Machine-learning estimates, not calculations

At the ML-predicted HSE06 level, the N_O-Sn_Al complex in alpha-Al2O3 in R-3c (remark: shallow levels aren't counted) shows a ε(0/-2) measured down from the conduction band edge of 1.47 eV.
At the ML-estimated HSE06 level, the P_Hf-Re_Zr pair in Hf0.5Zr0.5O2 in hafnia's polar orthorhombic form, with Hf and Zr in alternate (001) planes (remark: shallow levels aren't counted) shows a transition level above valence band (-4/-5) of 5.3 eV.
According to surrogate HSE06, an O interstitial beside Sr on the Ga site in monoclinic Ga2O3 has a neutral complex dissociation energy of 1.59 eV.
According to ML-HSE06, a nearest-neighbor pair of beryllium at a carbon site and aluminum in place of one silicon atom in 3C-SiC in F-43m has a charge-conserving binding energy for Al_Si(0) + Be_C(+1) → Al_Si–Be_C(+1) of 1.35 eV.
At the ML-HSE06 level, an interstitial Fe atom adjacent to the Hf monovacancy in monoclinic HfO2 shows a binding energy (positive if they attract) (v_Hf(-4) + Fe_i(+1) → v_Hf–Fe_i(-3)) of 3.07 eV.
At the ML-estimated HSE06 level, a P_Si substitution paired with S in place of one O atom in α-quartz SiO2 shows a Fermi-level-dependent binding energy at the valence band's top of -1.33 eV.
At the surrogate HSE06 level, a Cl atom at an interstitial site paired with a Cu_i interstitial in silicon shows a stabilization energy of the pair in Cl_i(0) + Cu_i(0) → Cl_i–Cu_i(0) of 0.88 eV.
At the ML-HSE06 level, the Mo_S-H_i complex in 2H-MoS2 (remark: shallow levels aren't counted) shows a transition level for 0/-1 relative to the VBM of 1.19 eV.
According to ML-r2SCAN, Nb_i carrying total charge +5 in hafnon, HfSiO4 has a hopping barrier for long-range diffusion of 1.18 eV.
According to ML-estimated HSE06, Ag substituting for B next to one Ta atom in place of a host B atom in c-BN has a complex binding energy with E_F at the valence band's top of 0.39 eV.
At the ML-predicted HSE06 level, the In_Al-W_Al complex in w-AlN shows a binding energy at E_F = the valence band's top of -0.1 eV.
At the surrogate HSE06 level, Te substituting for F beside Al substituting for Ca in CaF2 in Fm-3m (remark: shallow levels aren't counted) shows a E(+1/0) − E_VBM of 3.79 eV.
At the ML-estimated HSE06 level, a Ga_i interstitial beside O replacing a N atom in alpha-GaN (remark: shallow levels aren't counted) shows a E(+1/0) − E_VBM of 2.78 eV.
According to ML-predicted r2SCAN, the +1 state of Ru on interstitial sites in ZrO2 (tetragonal) has a rate-limiting migration barrier of 2.22 eV.
At the ML-HSE06 level, C(i), q = -2 in Y3Al5O12 (garnet) shows an activation energy for migration of 1.4 eV.
At the estimated HSE06 level, a cobalt interstitial next to a vanadium interstitial in diamond-cubic Ge shows an Eb (Co(i)^+ + vanadium(i)^+ ⇌ (Co(i)–vanadium(i))^2+, positive means attraction) of 0.14 eV.
According to ML-HSE06, a vacant Be site next to a Cu interstitial in bromellite (BeO) (remark: shallow levels aren't counted) has a -1/-3 charge-state transition energy above the VBM of 9.15 eV.
According to ML-predicted HSE06, Zn replacing a Si atom next to a Mn atom at an interstitial site in β-Si3N4 (remark: shallow levels aren't counted) has a -1/-2 level below the conduction band minimum of 1.19 eV.
According to estimated HSE06, an interstitial N atom directly beside Ga occupying one Ti site in rutile (TiO2) (remark: shallow levels aren't counted) has a ε(+2/+1) above the valence band maximum of 0.86 eV.
According to ML-estimated HSE06, interstitial Na diffusion in LiTaO3 in R3c (rhombohedral, charge +1) has a kinetic barrier to long-range diffusion of 1.43 eV.
According to ML-estimated HSE06, Ca on Y's site next to Cd on Y's site in bixbyite Y2O3 has a reaction energy gain for Ca_Y(0) + Cd_Y(+1) → Ca_Y–Cd_Y(+1) of 0.69 eV.
At the estimated HSE06 level, Be on Sc's site next to Ti on Sc's site in bixbyite Sc2O3 (remark: shallow levels aren't counted) shows a transition level above valence band (0/-1) of 4.31 eV.
According to ML-estimated HSE06, substitutional B on the Ge sublattice paired with Sc replacing a Ge atom in zinc-blende SiGe (an ordered alloy) has a complex binding energy, B_Ge(-1) + Sc_Ge(-1) → B_Ge–Sc_Ge(-2) of -0.15 eV.
At the ML-estimated HSE06 level, vacancy-assisted Se on O sites (with V_O) in charge state 0 in ZnO (wurtzite) shows an energy barrier for diffusion (excluding formation) of 2.95 eV.